Estimates for ideal, clean interfaces

According to ML-predicted r2SCAN+rVV10, Pnma CsPbBr3(010) on P-4m2 AlGaAs2(100) [zincblende (110)] has an ideal work of separation of 0.6 J/m². At the ML-predicted r2SCAN+rVV10 level, WSi2(001) deposited on Se(10-10) (remark: this method failed a lab check: work of separation) shows an ideal work of separation of 1.3 J/m². At the ML-predicted r2SCAN+rVV10 level, AcH2(111) deposited on Th(110) shows an ideal work of separation of 1.6 J/m². According to ML-predicted r2SCAN+rVV10, AlB2-type YSi2(11-20) deposited on LiPd(10-10) has an ideal work of separation of 2.7 J/m². At the ML-predicted r2SCAN+rVV10 level, TiSi(110) deposited on YGe(001) shows an ideal work of separation of 1.9 J/m². At the ML-predicted r2SCAN+rVV10 level, ScPt3(100) deposited on Cu3Ge(001) shows an ideal work of separation of 3.2 J/m². According to ML-predicted r2SCAN+rVV10, Ti2Se(010) deposited on SrTl(110) has an ideal work of separation of 1.7 J/m². At the ML-predicted r2SCAN+rVV10 level, Cmcm YSi(111) on Pnma SnS(100) (remark: this method failed a lab check: work of separation) shows an ideal work of separation of 0.8 J/m². According to ML-predicted r2SCAN+rVV10, Mo2N(101) deposited on Sn(100) has an ideal work of separation of 3.3 J/m². According to ML-predicted r2SCAN+rVV10, Cu3NbS4(100) deposited on Cu2HgGeS4(001) has an ideal work of separation of 1 J/m². At the ML-predicted r2SCAN+rVV10 level, FeCo(110) deposited on VN(100) shows an ideal work of separation of 3.1 J/m². At the ML-predicted r2SCAN+rVV10 level, ZrH2(101) deposited on fcc Co(110) shows an ideal work of separation of 3.1 J/m².